Output of a DFT surrogate for known or invented materials (not calculations):

Task: estimate the ML-HSE06 result for RbLuGeS3 (space group P2_1/m).
Answer: estimated bandgap energy 1.76 eV

Q: What does ML-HSE06 give for LaHfAsO6 (space group P312)?
A: The estimated bandgap energy is 5.02 eV.